A fitted model's guesses (not simulated directly):

We ran ML-DFT (r2SCAN) on SrIrZnGa₂ in P4/mmm, No. 123 and found that its shear modulus G is 40.8 GPa.
When Cs₂CdGe₄Te₃S₁₃ in P3m1, No. 156 is calculated with ML-DFT (r2SCAN), the shear modulus G is 9.9 GPa.
We ran ML-DFT (r2SCAN) on Ni₉SnGe₂ in P4/mmm, No. 123 and found that its shear modulus G is 95 GPa.
When LiNpSbS₄ in Imma, No. 74 is calculated with ML-DFT (r2SCAN), the shear modulus G is 19.6 GPa.
We ran ML-DFT (r2SCAN) on Pb₂Ir₃Bi₂ in P1̄, No. 2 and found that its shear modulus G is 23.2 GPa.
We ran ML-DFT (r2SCAN) on LiTe2 in Pa-3 and found that its shear modulus G is 13.8 GPa.
When Ba₃Mg₆In₂Ni₂Sn₄ in Pnma, No. 62 is calculated with ML-r2SCAN+rVV10, the shear modulus G is 28.7 GPa.
When Ti₄NbCN₄ in P6₃/mmc, No. 194 is calculated with ML-DFT (r2SCAN), the shear modulus G is 200 GPa.
We ran ML-DFT (r2SCAN) on Th3SiBi2 in P-3m1 and found that its shear modulus G is 37.1 GPa.
We ran ML-r2SCAN+rVV10 on CsNd₆TlHgS₁₁ in P2/c, No. 13 and found that its shear modulus G is 19.9 GPa.
We ran ML-DFT (r2SCAN) on Sc₂PdSi₂ in Cmmm, No. 65 and found that its shear modulus G is 70 GPa.
We ran ML-r2SCAN+rVV10 on Na₂Li₄C₃I₂Br in P1̄, No. 2 and found that its shear modulus G is 11.5 GPa.
When Mg₄ScNb₃N₈ in R3̄m, No. 166 is calculated with ML-r2SCAN+rVV10, the shear modulus G is 162 GPa.
When La2Sc2Ge2C in C2/m is calculated with ML-DFT (r2SCAN), the shear modulus G is 47.3 GPa.
We ran ML-r2SCAN+rVV10 on Y₆Ag₇Sn₂Bi₆Sb₃ in P6̄m2, No. 187 and found that its shear modulus G is 31.3 GPa.
When La₃Mg₃Pt₂Cu in P6̄2m, No. 189 is calculated with ML-DFT (r2SCAN), the shear modulus G is 24.6 GPa.
When La₄Pd₃Au₅ in Pm, No. 6 is calculated with ML-DFT (r2SCAN), the shear modulus G is 22.2 GPa.
When HfW2O6 in P42/mnm is calculated with ML-DFT (r2SCAN), the shear modulus G is 97 GPa.
We ran ML-DFT (r2SCAN) on ScFe₂O₄ in I4₁/a, No. 88 and found that its shear modulus G is 67 GPa.
We ran ML-DFT (r2SCAN) on MnGaP₂ in I4̄2d, No. 122 and found that its shear modulus G is 20.7 GPa.
When Hf6Al3Co3Ni10 in Cm is calculated with ML-DFT (r2SCAN), the shear modulus G is 71 GPa.
When NaNb₁₃O₃₃ in C2/m, No. 12 is calculated with ML-DFT (r2SCAN), the shear modulus G is 50 GPa.
When Ag₂ZnAl₂ in C2/c, No. 15 is calculated with ML-DFT (r2SCAN), the shear modulus G is 36.0 GPa.
We ran ML-DFT (r2SCAN) on sodium tetrachlorozincate in Pmm2, No. 25 and found that its shear modulus G is 7.8 GPa.